TiNbTa (Fmm2), (010) surface
functional: ML-r2SCAN
adsorption energy of F by r2SCAN: -2.5 eV

(010)-oriented ZrMo2Se8 surface (Pmn2_1)
functional: an ML model of the study of adsorption in HSE06 (starting from r2SCAN's structures)
adsorption energy of CO by HSE06: -0.2 eV

(11-21)-oriented ZnIrAs surface (P-62m)
functional: ML-RPBE
adsorption energy of O by RPBE: 0.6 eV

(100)-oriented Zr2BN surface (I4_1/amd)
functional: ML-r2SCAN
adsorption energy of H by r2SCAN: -0.7 eV

LiGdCuTe4 (Cmmm), (110) surface
functional: an ML model of the study of adsorption in HSE06 (starting from r2SCAN's structures)
adsorption energy of OH by HSE06: -0.1 eV

(100)-oriented Zr4VGa3 surface (I4)
functional: ML-RPBE
adsorption energy of O by RPBE: -2.9 eV

(31-42)-oriented Y6TeS12 surface (R-3)
functional: an ML model of the study of adsorption in HSE06+D4 (starting from r2SCAN's structures)
adsorption energy of H by HSE06+D4: -0.9 eV

YAl2Ga2 (I4/mmm), (001) surface
functional: ML-RPBE
adsorption energy of O by RPBE: -1.3 eV

Mn2Fe4AsSi (R-3m), (11-20) surface
functional: ML-r2SCAN
adsorption energy of O by r2SCAN: -1.3 eV

(0001)-oriented AgScZrTiTe6 surface (P312)
functional: ML-RPBE
adsorption energy of H by RPBE: 1.0 eV

(11-1)-oriented Pt3P surface (C2/m)
functional: ML-RPBE
adsorption energy of H by RPBE: -0.3 eV

(100)-oriented VMnAs2 surface (P2_1/m)
functional: ML-r2SCAN
adsorption energy of CO by r2SCAN: -1.2 eV

(210)-oriented Co4GeB surface (P2_1/m)
functional: an ML model of the study of adsorption in HSE06+D4 (starting from r2SCAN+D4's structures)
adsorption energy of CO by HSE06+D4: -2.0 eV

(011)-oriented palladium monogermanide surface (Pnma)
functional: ML-r2SCAN
adsorption energy of CH3 by r2SCAN: 0.3 eV

(1-11)-oriented HfAlNi10Pd2Pt14 surface (P1)
functional: an ML model of the study of adsorption in HSE06+D4 (starting from r2SCAN's structures)
adsorption energy of H by HSE06+D4: -0.8 eV

(110)-oriented TiGeO4 surface (I4_1/a)
functional: an ML model of the study of adsorption in HSE06 (starting from r2SCAN's structures)
adsorption energy of CO by HSE06: -0.5 eV